ML-r2SCAN predicts that AgRbTe3Zr in P21/m has a shear modulus of 12.8 GPa.
ML-r2SCAN+rVV10 predicts that Ba2ZnZrSe5 in Cmc21 has a shear modulus of 23.9 GPa.
ML-r2SCAN gives Ta18Ir7 in I4/mmm a shear modulus of 112 GPa.
ML-r2SCAN+rVV10 gives Al3Ga2LiN7P in Pna21 a shear modulus of 118 GPa.